Calculated results with some random noise added

1. α-quartz SiO2 [P3221], extra, interstitial lithium atom beside nitrogen in place of one oxygen atom: approximate HSE06 transition level above valence band (+1/0) 2.32 eV
2. HfZrO4 [Pc], substitutional Si on the Hf site as a nearest neighbour of Ta on the Hf sublattice, an ordered alloy: approximate HSE06 (remark: some electrons of Si_Hf–Ta_Hf(-2) may be the host's own) transition level above valence band (-1/-2) 5.28 eV
3. rock-salt MgO, titanium substituting for magnesium beside fluorine in place of one oxygen atom: approximate HSE06 charge-neutral pair binding energy 0.5 eV
4. monoclinic HfO2, Lu replacing a Hf atom next to a Si atom occupying a Hf site: approximate HSE06 (remark: the host may rearrange around Lu_Hf–Si_Hf(+1)) transition level above valence band (+1/0) 0.79 eV
5. silicon, 1NN complex of a single Bi atom replacing Si with the C-on-Si substitution: approximate HSE06 transition level above valence band (0/-1) 0.84 eV
6. monoclinic ZrO2, F at an interstitial site immediately neighbouring Ti occupying one Zr site: approximate HSE06 (remark: Ti_Zr–F_i can rearrange into a lower defect; F_i can rearrange into a lower defect) stabilization energy of the pair in Ti_Zr(0) + F_i(-1) → Ti_Zr–F_i(-1) 0.14 eV
7. θ-Al2O3, F atom occupying an O site next to a H atom at an interstitial site: approximate HSE06 +2/0 level below the conduction band minimum 3.15 eV
8. 4H-SiC, N-on-C substitution and the Si vacancy side by side: approximate HSE06 (remark: N_C–v_Si can rearrange into a lower defect; v_Si can rearrange into a lower defect) energy released by the reaction N_C(+1) + v_Si(0) → N_C–v_Si(+1) 0.78 eV
9. wurtzite GaN [P63mc], nearest-neighbour configuration of P at a site normally held by N and the Al_Ga substitutional defect: approximate HSE06 pair binding energy for a Fermi level at the valence band's top -0.65 eV
10. HfSiO4 [I41/amd], La substituting for Hf and the Y-on-Hf substitution on neighbouring sites: approximate HSE06 fixed-charge binding energy for La_Hf(+1) + Y_Hf(-1) → La_Hf–Y_Hf(0) 0.19 eV